# Predictions of a model fitted to DFT (not simulated directly)

an ML model of the study of a defect (r²SCAN, against HSE06's band edges) run on monoclinic Al₃InN₄ (Pm, No. 6), P on the Al site (P(Al)) (remark: further charges may be stable) finished: defect's formation energy in mid-gap, under the growth that favours it = 1.63 eV
ML-r²SCAN+rVV10 with HSE06 band edges run on monoclinic Mg₃Se₂S (Cc, No. 9), F on the Se site (F(Se)), in the growth limit that most favours this defect (remark: further charges may be stable) finished: formation energy with Fermi level in mid gap = 0.86 eV